Estimated by a model fitted to DFT

Q: What does surrogate r²SCAN+rVV10 give for the CuAu(101)/HfSi(111) interface (remark: this method has passed no lab check, and failed one on pairs that react)?
A: The work of separation is 2.6 J/m².

Task: estimate the surrogate r²SCAN+rVV10 result for the ZrS(001)/Cu2ZnGeS4(110) interface (remark: this method failed a lab check: work of separation).
Answer: work of separation 0.58 J/m²

Task: estimate the surrogate r²SCAN+rVV10 result for the Sr3P2O8(01-12)/Bi2Sn2O7(110) interface.
Answer: work of separation 0.91 J/m²

Q: What does surrogate r²SCAN+rVV10 give for Pnma MgB4(101) on I4/mmm Ca4As2O(001)?
A: The work of separation is 1.74 J/m².

Q: What does surrogate r²SCAN+rVV10 give for F-43m ZrCoBi(100) on Pnnm RuAs2(101)?
A: The work of separation is 2.8 J/m².

Q: What does surrogate r²SCAN+rVV10 give for the Pb(111)/YTaO4(010) interface (remark: this method failed a lab check: a work of adhesion's change between two substrates)?
A: The work of separation is 0.44 J/m².

Task: estimate the surrogate r²SCAN+rVV10 result for the Cu(111)/RbDyS2(0001) interface (remark: this method failed a lab check: work of separation).
Answer: work of separation 0.33 J/m²

Q: What does surrogate r²SCAN+rVV10 give for the Pd(100)/Ge(110) interface (remark: this method failed a lab check: work of separation)?
A: The work of separation is 3.9 J/m².

Q: What does surrogate r²SCAN+rVV10 give for the RbLaS2(10-14)/cubic CdS(110) interface?
A: The work of separation is 0.67 J/m².

Q: What does surrogate r²SCAN+rVV10 give for the HfTe5(010)/K2PdCl4(100) interface (remark: this method failed a lab check: work of separation)?
A: The work of separation is 0.16 J/m².

Q: What does surrogate r²SCAN+rVV10 give for the InSiTe3(0001)/Ge2Sb2Te5(0001) interface?
A: The work of separation is 0.36 J/m².

Q: What does surrogate r²SCAN+rVV10 give for Pm-3m ErMg(110) on Pm-3m Ni3Si(100)?
A: The work of separation is 3.94 J/m².

Q: What does surrogate r²SCAN+rVV10 give for I41md NbAs(001) on I4/mmm Ba2ZnN2(101) (remark: this method failed a lab check: work of separation)?
A: The work of separation is 2.09 J/m².

Q: What does surrogate r²SCAN+rVV10 give for the MgCu2(111)/cubic CsPbBr3(100) interface (remark: this method failed a lab check: work of separation)?
A: The work of separation is 0.98 J/m².

Q: What does surrogate r²SCAN+rVV10 give for the cubic CsPbBr3(100)/rhombohedral LaAlO3(01-12) interface?
A: The work of separation is 1.08 J/m².

Q: What does surrogate r²SCAN+rVV10 give for the Cu3Au(100)/LaGa2(10-12) interface?
A: The work of separation is 2.65 J/m².